At the ML-HSE06 level, a Nb-for-Mo substitution in In2MoO6 [P42/mnm, no. 136] (remark: further charges may be stable) shows a transition level above valence band (0/-1) of 0.68 eV.

According to ML-r2SCAN and r2SCAN+rVV10, GaNaTe2 [C2/c, no. 15] has a static permittivity of 12.6.

At the ML-HSE06 level, a Ga-for-Ca substitution in AgBiCa2O4 [Fmm2, no. 42] (remark: further charges may be stable) shows a transition level above valence band (+1/0) of 1.77 eV.

According to ML-r²SCAN, the neutral Ag vacancy in AgSc2 [I4/mmm, no. 139] (under silver-rich conditions) has a defect formation energy of 1.48 eV.

According to ML-r²SCAN, a film of ZrGa on 4H-SiC (0001) has an interface energy of 1.84 J/m².

At the ML-r2SCAN+rVV10 level, Al4Sb3As [I-42m] shows a shear modulus of 34.6 GPa.

At the ML-r²SCAN level, Ba4Ge3O10 [C2] (remark: without LO-TO splitting) shows a top optical phonon of 820 cm⁻¹.

According to ML-HSE06, the (011) surface of Zr3N4 [Pnma] (from the bulk band edges) has an ionization potential of 4.88 eV.

At the ML-r²SCAN level, La3YFe4P8Pt4 [P312] shows an energy of formation of -1.05 eV per atom.

According to ML-r2SCAN+rVV10, glassy 27.4Nb2O5·51.9ZrO2·20.7Y2O3 (remark: a learned potential made the glass) has a density of 5.19 g/cm³.

At the ML-RPBE level, the C2O5Sr (001) surface [Cmce, no. 64] shows an adsorption energy of N by RPBE of 3.09 eV.

According to ML-r²SCAN, Y5Ga2Si2 [Cmce] has an estimated band gap of 0.00 eV.

According to ML-r2SCAN+rVV10, a stack of two FeCl2 monolayers (remark: this method failed a lab check) has a work of separation of 0.207 J/m².

According to ML-r²SCAN, Al and Nb on each other's sites in Nb3Al2N [P4132] (charge: 0) has an energy to exchange two nearby atoms of 2.57 eV.

At the ML-r2SCAN with hybrid band edges level, amorphous TbO1.29N0.14/3C-SiC (remark: a learned potential made the glass; this method failed a lab check; 4f levels left out) shows an electron barrier of 2.17 eV.

At the ML-r²SCAN level, the B2NbNi (101) surface [Pnma, no. 62] shows a work function of 4.32 eV.

According to ML-r²SCAN, the (11-21) surface of CoSi4 [P-3m1] has a work function of 4.81 eV.

According to ML-r2SCAN+rVV10, Ta3NbSn [Fd-3m] has an estimated band gap of 0.00 eV.

According to ML-r²SCAN, O7Pb2Tb2 [P-1, no. 2] has a mean electron mass of 0.41 electron masses.

At the ML-r²SCAN level, BHf5Sb3 [P63/mcm, no. 193] shows a shear modulus of 80 GPa.

At the ML-r2SCAN with HSE06 band edges level, a Ga-for-N substitution in N2O3Si3 [Cm, no. 8] (remark: further charges may be stable) shows a transition level above valence band (+1/0) of 2.17 eV.

At the ML-r²SCAN level, a film of ZrMo2 on InAlP2 (001) shows an interface energy of -0.31 J/m².

According to ML-r2SCAN+rVV10 with HSE06 band edges, R-3c NaNO3(0001) on Pm-3m Ca3BiN(100) has a valence offset (film less substrate) of -4.90 eV.

At the ML-HSE06 level, glassy Pa21Si10As9Te14S46 (remark: a learned potential made the glass) shows an estimated gap without tail states of 2.21 eV.